A fitted model's guesses for possibly hypothetical materials:

Task: estimate the ML-r²SCAN+rVV10 result for 1L GaS/PtTe.
Answer: unrelaxed work of separation W_sep 0.3 J/m2

Task: estimate the ML-r²SCAN with HSE06 band edges result for ErSb on AlSb(001) (remark: this method failed a lab check; 4f levels left out).
Answer: n-type barrier height 1.0 eV

Q: What does ML-r2SCAN give for tetragonal NbGa2In (space group I4/mmm)?
A: The shear elastic modulus is 76 GPa.

Q: What does ML-r2SCAN give for tetragonal In2PdRuRh4 (space group P4/mmm)?
A: The unscreened plasma frequency is 4.0 eV.

Q: What does ML-r2SCAN give for trigonal SrCa2Au3 (space group P-31m)?
A: The estimated band gap is 0.0 eV.

Q: What does ML-r2SCAN give for orthorhombic La6IrPd5 (space group Immm)?
A: The estimated band gap is 0.0 eV.

Task: estimate the ML-r2SCAN result for calcium dissolved at low concentration in hexagonal Ti (space group P63/mmc).
Answer: solution energy relative to the elemental solute 2.2 eV

Task: estimate the ML-r²SCAN with hybrid band edges result for La2S3 on GaP (remark: a learned potential made the glass; this method failed a lab check).
Answer: electron injection barrier 0.8 eV